Values estimated by a neural network for known or invented materials (not simulated directly).

According to ML-r2SCAN+rVV10, monolayer MoSSe (Se side down) on Ta2Se has an unrelaxed separation energy per unit area of 0.34 J m-2.